crystal, space group, case, functional, surface energy σ [J/m^2]
ZrO2, P42/nmc, (110) surface, ML-r²SCAN+rVV10, 1.6
triclinic NbHfO3N (201), P-1, -, ML-r2SCAN meta-GGA, 1.2